Machine-learning estimates, not calculations

ML-HSE06 gives Li at an interstitial site as a nearest neighbour of a single Sb atom replacing Si in diamond cubic Si in Fd-3m a Fermi-level-dependent binding energy at the valence band's top of -0.4 eV. estimated HSE06 gives Ag replacing a Zr atom paired with Y on the Zr site in monoclinic ZrO2 in P21/c an energy released by the reaction Ag_Zr(-1) + Y_Zr(-1) → Ag_Zr–Y_Zr(-2) of 0.17 eV. ML-estimated HSE06 predicts that N on C's site next to Sb on Si's site in 4H-SiC has a binding energy for E_F pinned at the conduction band's bottom of 1.23 eV. ML-predicted HSE06 predicts that the W_Hf-Cu_i pair in HfO2 in Pca21 has a binding energy of the -3 complex of 1.24 eV. ML-estimated HSE06 gives a Fe_Al substitution paired with P in place of one Al atom in 2H-AlN a binding energy (positive if they attract) (Fe_Al(-1) + P_Al(+2) → Fe_Al–P_Al(+1)) of 1.35 eV. ML-predicted HSE06 predicts that Ga on O's site next to interstitial K in alpha-quartz SiO2 has a binding energy (positive if they attract) (Fermi level at the conduction band's bottom) of 0.61 eV. ML-HSE06 gives the first-neighbour pair formed by a single Li interstitial and a single Ga interstitial in wurtzite GaN a binding energy for Ga_i(+1) + Li_i(+1) → Ga_i–Li_i(+2) of -0.11 eV. ML-HSE06 predicts that Zn replacing a Be atom beside B in place of one Be atom in wurtzite BeO has a stabilization energy of the pair in B_Be(-4) + Zn_Be(0) → B_Be–Zn_Be(-4) of 0.63 eV.